TlY₆Hf₁₀Se₆S₂₀ (space group C2/m) | ML-r²SCAN | modulus of elasticity in shear: 17.4 GPa
Ca₈Ti₇H₄O₂₀ (space group P1) | ML-r2SCAN+U | modulus of elasticity in shear: 70 GPa
Y₃CSe₂ (space group C2/m) | ML-r²SCAN | modulus of elasticity in shear: 64 GPa
Zn₃(AsO₄)₂·4H₂O (space group P1̄) | ML-r2SCAN+rVV10 | modulus of elasticity in shear: 25.9 GPa